Estimates, from a fitted model

For each compound: ML-estimated rigidity [GPa]; ML-estimated θ_D [kelvins]; ML-estimated bulk modulus B [gigapascals]
Nd5Co1.96Rh0.04B6: 52 350 108
LaEu2NiB4Ir4: 76 280 163
BaH4SO6: 12.9 290 33.7
Zn0.982Mn0.018O2H2: 16.5 350 38.6
NiRu0.47Rh0.47: 109 450 235
BaNaAs: 21.2 230 33.7
Bi2Pd3: 23.4 170 105
MgCsF3: 26.6 320 44.4
B4Si0.2Ge0.8: 128 880 152
InAl3N4: 104 690 181
LiFeSiO4: 61 640 115
NiHoGe: 60 310 114
RbKSO4: 14.8 290 29.4
Nb2P0.9Ge0.1C: 139 560 229
SnGeP2: 34.4 290 53
CoBaGe2Se6: 16.6 200 34.2